Predictions of a model fitted to DFT for real and hypothetical materials (not simulated directly):

According to ML-DFT-r2SCAN, rhombohedral Y2AuZn16 [R3m] has a real relative permittivity (n² − k²) at 633 nm of 0.4.

At the ML-DFT-r2SCAN level, monoclinic Hf4Ni2PBi [Pm] shows a real relative permittivity (n² − k²) at 633 nm of 4.0.

At the ML-DFT-r2SCAN level, monoclinic ordered RhSn0.25Si0.75 [Pm] shows a real relative permittivity (n² − k²) at 633 nm of 14.6.

At the ML-DFT-r2SCAN level, tetragonal SrScIrIn2 [I4mm] shows a real relative permittivity (n² − k²) at 633 nm of -3.1.

At the ML-DFT-r2SCAN level, cubic Ni2PtS4 [Fd-3m] shows a real relative permittivity (n² − k²) at 633 nm of -2.3.

According to ML-DFT-r2SCAN, tetragonal La2Pt7AlP3 [I-4m2] has a real relative permittivity (n² − k²) at 633 nm of 3.8.

At the ML-DFT-r2SCAN level, rhombohedral CrPt2Fe [R-3m] shows a real relative permittivity (n² − k²) at 633 nm of -3.9.

At the ML-r²SCAN+rVV10 level, tetragonal BaSc2Bi2 [I4/mmm] shows a real relative permittivity (n² − k²) at 633 nm of 9.9.

At the ML-DFT-r2SCAN level, Ca2Pd5P2 [P4/mmm] shows a real relative permittivity (n² − k²) at 633 nm of -6.2.

According to ML-DFT-r2SCAN, tetragonal Sr2Ni4CuFe3 [P-4m2] has a real relative permittivity (n² − k²) at 633 nm of -4.3.

According to ML-DFT-r2SCAN, tetragonal FeGa4Ge3 [P4/mmm] has a real relative permittivity (n² − k²) at 633 nm of -7.8.

According to ML-DFT-r2SCAN, tetragonal TiPdSc2 [P4/mmm] has a real relative permittivity (n² − k²) at 633 nm of -5.7.

According to ML-DFT-r2SCAN, Li6Fe4N5 [P21/m] has a real relative permittivity (n² − k²) at 633 nm of 6.1.

At the ML-DFT-r2SCAN level, TiVNiPt11 [I-4m2] shows a real relative permittivity (n² − k²) at 633 nm of -9.4.

According to ML-DFT-r2SCAN, Sr8Al16Ni7Pt [Fmm2] has a real relative permittivity (n² − k²) at 633 nm of -3.1.

At the ML-DFT-r2SCAN level, SrPdGa2Sn [I4mm] shows a real relative permittivity (n² − k²) at 633 nm of -1.8.